Estimates, from a fitted model

Columns: ML-estimated band gap energy [eV]; ML-estimated characteristic Debye temperature [K]; ML-estimated tensile modulus [GPa]
GaN₅Si₃ = 5.08 835 312
Mn0.9Fe2.1TeO6 = 2.12 393 114
In₆HoSb₃S₁₅ = 1.67 230 51
NbO₀.₈₉Br₀.₂N₀.₈ = 1.44 412 182
Cs6.85Mn0.15Fe4Te8 = 1.30 118 18.5
Na0.98Ag0.02AlTe2 = 2.33 179 30.9
NaIn₀.₈₁Fe₀.₁₉O₂ = 2.74 440 137
Te₀.₉₅Se₀.₀₅ = 0.36 152 40.7